# Properties predicted by machine learning (not first-principles results)

We ran ML-r²SCAN with HSE06 band edges on a BaGe/Si(111) Schottky contact, with segregated H (remark: this method failed a lab check) and found that its Φ_Bn is 0.62 eV.

We ran ML-r²SCAN+rVV10 with HSE06 band edges on P4/nmm Ba2OTe(001) on P63/mmc LaSeF(0001) and found that its hole barrier from Ba2OTe into LaSeF is 0.41 eV.

We ran ML-r²SCAN on Zn3ThP2C3N10 (No. 1) (temperature: 300) and found that its lattice contribution to the thermal conductivity at room temperature (directional average, single isotope per element, r2SCAN + BTE) is 3.6 W/(m·K).

We ran ML-HSE on CsPCl6 (No. 216) and found that its estimated band gap is 2.47 eV.

When Li on Sr's site in SrS (Fm-3m) is calculated with ML-r²SCAN+rVV10 with HSE06 band edges (remark: further charges may be stable), the transition level ε(0/-1) measured from the VBM is 0.63 eV.

When non-crystalline Si0.62Al0.28Zr0.1O1.262N0.399 is calculated with ML-r²SCAN (remark: a learned potential made the glass), the dielectric constant κ (static) is 7.35.

We ran ML-r²SCAN+rVV10 on Sr(111) on a ZnF2(100) substrate (remark: this method failed a lab check) and found that its work of separation is 2.18 J/m2.

We ran ML-r²SCAN+rVV10 on the Ag(100)/Al2TiO5(010) interface (remark: this method failed a lab check) and found that its work of separation is 0.61 J/m2.

We ran ML-r²SCAN on Au7AgAl2Mg2 (No. 107) and found that its ΔH_f is -0.36 eV per atom.

We ran ML-r²SCAN on Zn2SeS (Pnna) (at 300 K) and found that its isotopically pure lattice thermal conductivity is 13.3 W/(m·K).

When a nickel-on-zinc substitution in wurtzite-derived WZn3N4 is calculated with ML-HSE (remark: further charges may be stable), the transition level ε(0/-1) measured from the VBM is 2.75 eV.

When IrP3(100) deposited on ZnCr2O4(100) is calculated with ML-r²SCAN+rVV10 with HSE06 band edges, the hole barrier from IrP3 into ZnCr2O4 is 2.78 eV.